Machine-learning estimates, not calculations

Calculations on Y occupying one B site paired with Ga substituting for B at nearest-neighbour distance in h-BN (P63/mmc) with ML-predicted HSE06 (remark: shallow levels aren't counted) yield a ε(+1/0) above the valence band maximum of 1.28 eV.
Calculations on the Lu_Ge-V_O pair in quartz-type GeO2 with estimated HSE06 (remark: shallow levels aren't counted) yield a transition level above valence band (+1/-1) of 3.69 eV.